Estimates from a network trained on simulations for known or invented materials (not simulated directly).

compound & space group & system & method & remark & result \\
\hline
HoSeBr & Pmmn & - & ML-hybrid DFT (HSE06) & 4f levels left out & estimated energy gap 3.17 eV \\
TiPdSb2 & Cmcm & - & ML-r²SCAN+rVV10 & - & shear modulus μ 33.2 GPa \\
Rh$_3$Se$_8$ on an O-terminated diamond(110) substrate & - & - & ML-r²SCAN with HSE06 band edges & this method failed a lab check & n-type Schottky barrier height 3.28 eV \\
W$_5$N$_4$ & I4/m & - & ML-PBEsol + spin-orbit coupling & - & intrinsic resistivity at 300 K 34.5 μΩ-cm \\
TaTl$_3$O$_4$ & I$\bar{4}$3m & $\mathrm{Tl_{i}}$ migration, ion charge: 1, path: the easiest & ML-r²SCAN+rVV10 on a learned potential's paths & - & E$_m$ 0.06 eV \\
Y$_3$PS$_6$ & Cmc2$_1$ & - & ML-DFT (r2SCAN) & - & ion-clamped dielectric constant (r²SCAN) 6.18 \\
Nb$_5$Y$_5$CaO$_{12}$ & Cmmm & - & ML-DFT (r2SCAN) & - & enthalpy of formation -3.02 eV atom⁻¹ \\
amorphous As83In11Ge6 oxide & - & - & ML-r²SCAN+rVV10 & a learned potential made the glass & ρ 4.31 g/cm3 \\
Cr$_3$Ge on a BeTe(110) substrate & - & - & ML-DFT (r2SCAN) & - & interfacial energy 1.89 J/m2 \\
aluminum-tellurium-selenium glass (38 at.% Al, 6 at.% Te and 56 at.% Se) & - & - & ML-r²SCAN with HSE06's shift & a learned potential made the glass; this method failed a lab check & estimated optical band gap (Tauc) 2.38 eV \\
amorphous Ga51Zn28Sn21 oxide & - & - & ML-r²SCAN+rVV10 & a learned potential made the glass & modulus of elasticity 114 GPa \\
UBa$_3$O$_6$ & R$\bar{3}$ & - & ML-DFT (r2SCAN) & - & effective mass (holes) 5.1 m0 \\
BiPd2Te3 & P3m1 & (0001) surface & ML-r²SCAN+rVV10 & - & surface energy 0.34 J/m2 \\
BiMg$_3$Cs$_2$SbTe$_5$ & P$\bar{1}$ & - & ML-r²SCAN+rVV10 & - & effective mass (holes) 1.39 m0 \\
Ta$_{23}$Al$_{5.7}$Nb$_{1.5}$O$_{69.8}$ glass & - & - & ML-DFT (r2SCAN) & a learned potential made the glass & static relative permittivity ε$_r$ 15.8 \\
MgGa$_2$ on a Ge(111) substrate & - & - & ML-r²SCAN with HSE06 band edges & this method failed a lab check & n-type Schottky barrier height 0.56 eV \\
W$_3$FeS$_4$ & P$\bar{1}$ & - & ML-DFT (r2SCAN) & - & incompressibility 97 GPa \\
(110) Ag$_2$ScSi surface & Fm$\bar{3}$m & - & ML-RPBE & - & RPBE-calculated hydrogen adsorption energy ΔE_H* -0.28 eV \\
KB$_4$C$_2$N$_3$ & Cmcm & - & ML-DFT (r2SCAN) & - & ion-clamped dielectric constant 4.67 \\
two-layer MnCl$_2$ & - & - & ML-r²SCAN+rVV10 & this method failed a lab check & W$_{sep}$ 0.188 J/m2 \\
CuMgRhF6 & P42nm & - & ML-hybrid DFT (HSE06) & - & estimated energy gap 1.27 eV \\
sulphur trioxide (SO$_3$) & Pmc2$_1$ & - & ML-DFT (r2SCAN) & - & ion-clamped dielectric constant 2.36 \\
CuCaSe2 & R-3m & - & ML-DFT (r2SCAN) & - & shear modulus μ 15.5 GPa \\
Pd3Sn on Ga2AsSb(001) & - & - & ML-DFT (r2SCAN) & - & interfacial energy 0.32 J/m2 \\